Crystal; Space group; System; Functional; Solution energy relative to the elemental solute [eV]
Ga; P6₃/mmc, no. 194; single magnesium impurity atom; ML-r²SCAN; 0.03
fcc Cu; -; single scandium impurity atom; ML-r²SCAN; 0.03
Sb; R3̄m, no. 166; single silicon impurity atom; ML-r²SCAN+rVV10; 0.69
Cr; Pm3̄n, no. 223; single magnesium impurity atom; ML-r²SCAN; 1.86
Ag; Fm-3m; dilute Sc solute; ML-r²SCAN; -0.50
Zr; P6/mmm; dilute Se solute; ML-r²SCAN; -1.29
Sn; I4₁/amd, no. 141; single gallium impurity atom; ML-r²SCAN; 0.26